Estimates for ideal, clean interfaces

Cmcm YGe(001) on R-3m RbLaS2(0001) by ML-r2SCAN+rVV10 (remark: this method failed a lab check: work of separation) → ideal work of separation (W_sep) 0.2 J/m^2
P63/mmc PtSb(10-11) on Fm-3m NaCl(100) by ML-r2SCAN+rVV10 (remark: this method failed a lab check: work of separation) → ideal work of separation (W_sep) 0.42 J/m^2
film of orthorhombic Sb2Se3(100) on antifluorite K2Te(110) by ML-r2SCAN+rVV10 → ideal work of separation (W_sep) 0.34 J/m^2
film of hexagonal YGa2(11-20) on rhombohedral Sb2TeSe2(0001) by ML-r2SCAN+rVV10 (remark: this method failed a lab check: work of separation) → ideal work of separation (W_sep) 0.7 J/m^2
film of hexagonal NbSi2(0001) on cubic Fe(110) by ML-r2SCAN+rVV10 → ideal work of separation (W_sep) 4.89 J/m^2
film of cubic YB12(110) on tetragonal CsAuCl3(112) by ML-r2SCAN+rVV10 (remark: this method failed a lab check: work of separation) → ideal work of separation (W_sep) 1.27 J/m^2
film of monoclinic Pd7Se2(001) on B2 ErMg(100) by ML-r2SCAN+rVV10 → ideal work of separation (W_sep) 4.43 J/m^2
film of tetragonal NbAs(101) on rhombohedral HgIn(10-14) by ML-r2SCAN+rVV10 → ideal work of separation (W_sep) 1.81 J/m^2
film of hexagonal TaSi2(10-11) on rhombohedral RbLuS2(0001) by ML-r2SCAN+rVV10 (remark: this method failed a lab check: work of separation) → ideal work of separation (W_sep) 0.41 J/m^2
film of tetragonal Rb2HgO2(110) on trigonal Te(10-10) by ML-r2SCAN+rVV10 → ideal work of separation (W_sep) 0.28 J/m^2
film of hexagonal V2AlC(0001) on cubic ZrN(100) by ML-r2SCAN+rVV10 → ideal work of separation (W_sep) 2.84 J/m^2
Pmn21 Ag3PS4(010) on C2/c NdNbO4(22-1) by ML-r2SCAN+rVV10 → ideal work of separation (W_sep) 0.77 J/m^2
Fm-3m NiSi2(110) on Pm-3n Nb3Au(110) by ML-r2SCAN+rVV10 → ideal work of separation (W_sep) 4.47 J/m^2
film of cubic ZrRh3(100) on loellingite FeAs2(101) by ML-r2SCAN+rVV10 (remark: this method failed a lab check: work of separation) → ideal work of separation (W_sep) 3.57 J/m^2
film of hexagonal Nb3Se4(11-20) on SiO2(001) (I-42d) by ML-r2SCAN+rVV10 (remark: this method failed a lab check: work of separation) → ideal work of separation (W_sep) 1.12 J/m^2
film of cubic Ba3SnO(100) on orthorhombic ScGe2(010) by ML-r2SCAN+rVV10 → ideal work of separation (W_sep) 1.86 J/m^2
film of α2-Ti3Al(0001) on rock-salt TbAs(100) by ML-r2SCAN+rVV10 → ideal work of separation (W_sep) 2.37 J/m^2
film of fcc Co(110) on orthorhombic Ca2SiO4(100) by ML-r2SCAN+rVV10 (remark: this method failed a lab check: work of separation) → ideal work of separation (W_sep) 1.17 J/m^2
Pd2Si(10−11)/Be(0001) interface by ML-r2SCAN+rVV10 (remark: this method has passed no lab check, and failed one on pairs that react) → separation work 2.56 J/m^2
P-6m2 TaN(10-10) on Pnma YCuS2(100) by ML-r2SCAN+rVV10 (remark: this method failed a lab check: work of separation) → ideal work of separation (W_sep) 0.32 J/m^2
film of cubic HfN(100) on cubic ZnSe2(100) by ML-r2SCAN+rVV10 (remark: this method failed a lab check: work of separation) → ideal work of separation (W_sep) 2.27 J/m^2
film of cubic HfN(100) on cubic InSb(110) by ML-r2SCAN+rVV10 (remark: this method failed a lab check: work of separation) → ideal work of separation (W_sep) 1.23 J/m^2
film of tetragonal Ba3In2O6(001) on cubic BaF2(110) by ML-r2SCAN+rVV10 → ideal work of separation (W_sep) 0.95 J/m^2
film of cubic LaZn(100) on B20 PdGa(100) by ML-r2SCAN+rVV10 → ideal work of separation (W_sep) 2.5 J/m^2
film of cubic ZrRu(110) on tetragonal PtS(101) by ML-r2SCAN+rVV10 (remark: this method failed a lab check: work of separation) → ideal work of separation (W_sep) 3.13 J/m^2
film of fcc Rh(111) on rock-salt NaH(100) by ML-r2SCAN+rVV10 (remark: this method failed a lab check: work of separation) → ideal work of separation (W_sep) 1.32 J/m^2
film of bcc W(100) on tetragonal AgYTe2(101) by ML-r2SCAN+rVV10 (remark: this method failed a lab check: work of separation) → ideal work of separation (W_sep) 2.22 J/m^2
P21 HfZrO4(102) [ferroelectric hafnia (210)] on P63/mmc K3P(10-10) by ML-r2SCAN+rVV10 → ideal work of separation (W_sep) 1.03 J/m^2
film of orthorhombic Y3Ge5(001) on trigonal Ti2O(01-11) by ML-r2SCAN+rVV10 → ideal work of separation (W_sep) 2.44 J/m^2
film of CaFe2O4-type SrIn2O4(001) on rhombohedral AgInO2(01-12) by ML-r2SCAN+rVV10 → ideal work of separation (W_sep) 1.28 J/m^2
film of hexagonal Nb2GaC(10-10) on tetragonal ScVO4(100) by ML-r2SCAN+rVV10 (remark: this method failed a lab check: work of separation) → ideal work of separation (W_sep) 0.8 J/m^2
film of hexagonal Nb5N6(0001) on rhombohedral Bi2Te2Se(0001) by ML-r2SCAN+rVV10 (remark: this method failed a lab check: work of separation) → ideal work of separation (W_sep) 1.47 J/m^2